amorphous Te-As-S-Ge (30 at.% As, 22 at.% S and 8 at.% Ge, balance Te) by ML-r²SCAN+D3 (remark: a learned potential made the glass) -> formation energy per atom 0.02 eV per atom
amorphous silicon tantalum aluminum magnesium oxide (Al/(Si+Ta+Al+Mg) = 0.2, Ta/(Si+Ta+Al+Mg) = 0.19, Mg/(Si+Ta+Al+Mg) = 0.15) by ML-DFT (r2SCAN) (remark: a learned potential made the glass) -> formation energy per atom -2.96 eV per atom
amorphous Sb-Se-As-Si (24 at.% Se, 9 at.% As and 9 at.% Si, balance Sb) by ML-r²SCAN+D3 (remark: a learned potential made the glass) -> formation energy per atom -0.04 eV per atom
amorphous As32Si5Se32S31 by ML-r²SCAN+D3 (remark: a learned potential made the glass) -> formation energy per atom -0.10 eV per atom